ScB₁₂/AlGaN₂(0001̄) Schottky contact
functional: ML-r2SCAN with HSE06 band edges
remark: this method failed a lab check
n-type barrier height: 0.8 eV